Estimates, from a fitted model

Columns: ML-estimated hardness [gigapascals]; ML-estimated formation enthalpy per atom [eV/atom]
Y₀.₉₃In₀.₀₇N | 14.3 -1.80
Fe₀.₀₄Ga₀.₉₆Cl₃ | 1.06 -1.35
Bi₃Ga₅O₁₂ | 6.7 -1.83
Ag₄SiTe₄ | 1.37 -0.15
AlB₂Ta₂ | 17.5 -0.65
Ni3ScSi | 8.5 -0.66
NdIr3B | 7.0 -0.62
RbSn₄ | 1.23 -0.21